Values estimated by a neural network for possibly hypothetical materials.

ML-HSE06 with spin–orbit coupling run on InAs/Hg0.0625Mg0.9375Te on AlSb(001) (remark: this method failed a lab check) finished: hole barrier from the first layer into the second = 0.62 eV
ML-r²SCAN+rVV10 run on V (110)/TaB (111) stack (remark: this method failed a lab check) finished: work of separation = 5.26 J/m²